amorphous As65B35 oxide; ML-r2SCAN+rVV10 (remark: a learned potential made the glass); E 40.4 GPa
amorphous silicon yttrium boron oxynitride (Si0.59Y0.21B0.2O0.993N0.535); ML-r2SCAN+rVV10 (remark: a learned potential made the glass); E 107 GPa
amorphous Zn45P31Al24 oxide; ML-r2SCAN+rVV10 (remark: a learned potential made the glass); E 79 GPa
amorphous Ba0.67Se0.18La0.15; ML-r2SCAN+rVV10 (remark: a learned potential made the glass); E 19.1 GPa
Zr0.72Ti0.21B0.04Nb0.03 glass; ML-r2SCAN (remark: a learned potential made the glass; the modulus is about 15% above a fully relaxed glass's); E 69 GPa
amorphous Ti42Si42C16 oxide; ML-r2SCAN+rVV10 (remark: a learned potential made the glass); E 64 GPa
amorphous B0.58Mg0.42 (density 1.956 g/cm³); ML-r2SCAN+rVV10 (remark: a learned potential made the glass); E 103 GPa
amorphous Si0.82Nb0.18Ox; ML-r2SCAN+rVV10 (remark: a learned potential made the glass); E 61 GPa
amorphous Co0.58B0.37Si0.05; ML-r2SCAN (remark: a learned potential made the glass; the modulus is about 15% above a fully relaxed glass's); E 221 GPa
amorphous Al65Hf20La15 oxide; ML-r2SCAN+rVV10 (remark: a learned potential made the glass); E 130 GPa
amorphous Zn0.41Sn0.33W0.26Ox; ML-r2SCAN+rVV10 (remark: a learned potential made the glass); E 83 GPa
amorphous Ge0.5Se0.23Sb0.15Hf0.12; ML-r2SCAN+rVV10 (remark: a learned potential made the glass); E 55 GPa
amorphous Se0.57Ag0.35As0.08; ML-r2SCAN+rVV10 (remark: a learned potential made the glass); E 30.9 GPa
amorphous Ge0.51Te0.39S0.1; ML-r2SCAN+rVV10 (remark: a learned potential made the glass); E 31.6 GPa
amorphous Te0.7As0.14Ge0.12Se0.04; ML-r2SCAN+rVV10 (remark: a learned potential made the glass); E 19.1 GPa
amorphous Si0.58S0.42; ML-r2SCAN+rVV10 (remark: a learned potential made the glass); E 41.0 GPa
amorphous B0.58Al0.35Te0.07Ox; ML-r2SCAN+rVV10 (remark: a learned potential made the glass); E 56 GPa
amorphous silicon aluminum oxynitride (Si0.56Al0.44O1.526N0.17); ML-r2SCAN+rVV10 (remark: a learned potential made the glass); E 108 GPa
Si–C–H glass (75 at.% Si, 5 at.% C and 20 at.% H, 2.303 g/cc); ML-r2SCAN+rVV10 (remark: a learned potential made the glass); E 104 GPa
amorphous Si58B30Cr12 oxide; ML-r2SCAN+rVV10 (remark: a learned potential made the glass); E 50.0 GPa
amorphous Zr79Co8N13 at 2.320 g/cm³; ML-r2SCAN+rVV10 (remark: a learned potential made the glass); E 95 GPa
amorphous Zr0.65Mg0.26Si0.09Ox; ML-r2SCAN+rVV10 (remark: a learned potential made the glass); E 131 GPa
amorphous Al0.49Se0.3Sb0.21; ML-r2SCAN+rVV10 (remark: a learned potential made the glass); E 53 GPa
amorphous Ca0.57Te0.2Zr0.19Pd0.04; ML-r2SCAN (remark: a learned potential made the glass; the modulus is about 15% above a fully relaxed glass's); E 29.0 GPa